Machine-learning estimates, not calculations

| formula | symmetry | system | method | remark | result |
|---|---|---|---|---|---|
| α-Al2O3 | - | first-neighbour pair formed by Se substituting for O and Nb on the Al sublattice | ML-estimated HSE06 | - | binding energy (attraction positive) for Nb_Al(+2) + Se_O(+1) → Nb_Al–Se_O(+3) -0.5 eV |
| polar orthorhombic HfO2 | - | scandium on the hafnium site beside bromine in place of one oxygen atom | ML-predicted HSE06 | shallow levels aren't counted | (+3/+2) level measured from the valence band maximum 0.38 eV |
| GaP | F-43m | +2 state of the Mo interstitial, zinc-blende | ML-predicted r2SCAN | - | hopping barrier for long-range diffusion 1.35 eV |
| 4H-SiC | - | Na atom at an interstitial site beside a Cu interstitial | estimated HSE06 | - | neutral complex dissociation energy 1.49 eV |